Surrogate-model predictions

| crystal | method | remark | work of separation [J/m²] |
|---|---|---|---|
| Ca(111) [Fm-3m] on a NdB6(111) [Pm-3m] substrate | ML-predicted r2SCAN+rVV10 | - | 1.5 |
| C(0001) [P63/mmc] on a GaN(0001)A [P63mc] substrate | ML-predicted r2SCAN+rVV10 | this method failed a lab check: work of separation | 0.49 |
| Ti3AlN(100) [Pm-3m] on a ZnCr2O4(100) [Fd-3m] substrate | ML-predicted r2SCAN+rVV10 | this method failed a lab check: work of separation | 3.86 |
| HfH2(112) [I4/mmm] on a RuGe(100) [P213] substrate | ML-predicted r2SCAN+rVV10 | this method failed a lab check: work of separation | 3.42 |
| C2/c Ba2ZnO3(001) on Cmcm Sr3Sn2O7(100) | ML-predicted r2SCAN+rVV10 | - | 0.82 |
| GaSe(0001) [P63/mmc] on a HfSe2(0001) [P-3m1] substrate | ML-predicted r2SCAN+rVV10 | - | 0.29 |
| Pm-3m ThTe(100) on R-3c Ni3C(11-23) | ML-predicted r2SCAN+rVV10 | - | 4.69 |
| P3121 B2O3(01-11) on Fm-3m HfO2(110) | ML-predicted r2SCAN+rVV10 | - | 1.16 |
| IrO2(110) [P42/mnm] on a BaNbO3(100) [Pm-3m] substrate | ML-predicted r2SCAN+rVV10 | - | 3.27 |
| LaCu2(10-10) [P6/mmm] on a ZnGa2O4(110) [Fd-3m] substrate | ML-predicted r2SCAN+rVV10 | this method failed a lab check: work of separation | 2.25 |
| Na3OCl(100) [Pm-3m] on a LiO(10-12) [P63/mmc] substrate | ML-predicted r2SCAN+rVV10 | - | 1.19 |
| HfC(100) [Fm-3m] on a BP(110) [F-43m] substrate | ML-predicted r2SCAN+rVV10 | this method failed a lab check: work of separation | 1.67 |